# Learned estimates of DFT results

When the trigonal La₂O₂S(0001)/hexagonal WSe₂(0001) heterojunction is calculated with ML-r²SCAN+rVV10 with HSE06 band edges, the VBM of La₂O₂S relative to WSe₂ is -0.66 eV.
We ran ML-r²SCAN+rVV10 with HSE06 band edges on the orthorhombic ZrGeTe₄(010)/orthorhombic TlAgTe(001) heterojunction, coincidence cell 2 and found that its VBM of ZrGeTe₄ relative to TlAgTe is 0.00 eV.
We ran ML-r²SCAN+rVV10 with HSE06 band edges on the rock-salt MgO(100)/trigonal MgAl₂C₂(0001) heterojunction and found that its VBM of MgO relative to MgAl₂C₂ is -3.66 eV.
When the cubic AlP(110)/CsCl-type TlCl(110) heterojunction is calculated with ML-r²SCAN+rVV10 with HSE06 band edges, the VBM of AlP relative to TlCl is 1.29 eV.
When P2/c InNbO4(010) on Cmc21 Ag5SbS4(110) is calculated with ML-r²SCAN+rVV10 with HSE06 band edges, the VBM of InNbO₄ relative to Ag₅SbS₄ is -1.90 eV.
When I4/mmm Ca4Bi2O(001) on P42/mnm SnO2(110) is calculated with ML-r²SCAN+rVV10 with HSE06 band edges, the VBM of Ca₄Bi₂O relative to SnO₂ is 3.81 eV.
When Fm-3m SnTe(100) on R-3c InF3(11-20) is calculated with ML-r²SCAN+rVV10 with HSE06 band edges, the VBM of SnTe relative to InF₃ is 6.19 eV.
We ran ML-r²SCAN+rVV10 with HSE06 band edges on the cubic NaF(100)/cubic Rb₂TeCl₆(111) heterojunction and found that its VBM of NaF relative to Rb₂TeCl₆ is -2.10 eV.
When the orthorhombic RuSb₂(110)/monoclinic TaON(100) heterojunction is calculated with ML-r²SCAN+rVV10 with HSE06 band edges, the VBM of RuSb₂ relative to TaON is 2.18 eV.
We ran ML-r²SCAN+rVV10 with HSE06 band edges on the anti-bixbyite Mg₃P₂(110)/cubic GaAs(110) heterojunction and found that its VBM of Mg₃P₂ relative to GaAs is -1.27 eV.
When the orthorhombic Sr₂Nb₂O₇(010)/rhombohedral Bi₂Se₃(0001) heterojunction is calculated with ML-r²SCAN+rVV10 with HSE06 band edges, the VBM of Sr₂Nb₂O₇ relative to Bi₂Se₃ is -1.71 eV.
We ran ML-r²SCAN+rVV10 with HSE06 band edges on Pnma Sr2Sn(100) on Cmm2 V2MoO8(010) and found that its VBM of Sr₂Sn relative to V₂MoO₈ is 1.88 eV.
We ran ML-r²SCAN+rVV10 with HSE06 band edges on Immm CsS(010) on Cmc21 Si2N2O(110) and found that its VBM of CsS relative to Si₂N₂O is 2.14 eV.
We ran ML-r²SCAN+rVV10 with HSE06 band edges on the α-SnWO₄(010)/c-BN(110) heterojunction and found that its VBM of SnWO₄ relative to BN is 2.22 eV.
When the rhombohedral Sb₂Te₃(0001)/cubic BP(110) heterojunction is calculated with ML-r²SCAN+rVV10 with HSE06 band edges, the VBM of Sb₂Te₃ relative to BP is 0.57 eV.
When F-43m GaAs(110) on P63/mmc BaNiO3(10-10) is calculated with ML-r²SCAN+rVV10 with HSE06 band edges, the VBM of GaAs relative to BaNiO₃ is 1.86 eV.